Cs2Ga6Si3S14 (P-3m1) by ML-r2SCAN+rVV10 -> hole effective mass 2.34 m₀
C22H14I8O14 (P-1) by ML-r2SCAN+rVV10 -> hole effective mass 4.2 m₀
Th7TeH8Se8I8 (P3m1) by ML-r2SCAN+rVV10 -> hole effective mass 2.70 m₀
CsBi2Cl4F17 (P-1) by ML-r2SCAN+rVV10 -> hole effective mass 31.7 m₀
K2GeI4Br2 (C2/m) by ML-r2SCAN+rVV10 -> hole effective mass 0.80 m₀
C8H12N2O6 (P2_1/c) by ML-r2SCAN+rVV10 -> hole effective mass 9.9 m₀
Cs2Ca2BiAs (P4mm) by ML-r2SCAN+rVV10 -> hole effective mass 2.03 m₀
BaSrHgSb2 (Cmc21) by ML-r2SCAN+rVV10 -> hole effective mass 0.306 m₀
Tl2Cu2USe4 (C2/m) by ML-r2SCAN+rVV10 -> hole effective mass 1.81 m₀
Sr2GeF8 (C2/m) by ML-DFT (r2SCAN) -> hole effective mass 7.3 m₀
MgCoTeO6 (P312) by ML-r2SCAN+U -> hole effective mass 4.0 m₀
ZnGaLuSe4 (I-4) by ML-r2SCAN+rVV10 -> hole effective mass 0.91 m₀
Sb2CdGeO6 (Pbcn) by ML-DFT (r2SCAN) -> hole effective mass 2.17 m₀
KAsO3 (Fddd) by ML-DFT (r2SCAN) -> hole effective mass 8.9 m₀
Pb2HfS4 (Pbam) by ML-r2SCAN+rVV10 -> hole effective mass 0.63 m₀
strontium hexafluoroarsenate (Cc) by ML-DFT (r2SCAN) -> hole effective mass 31.6 m₀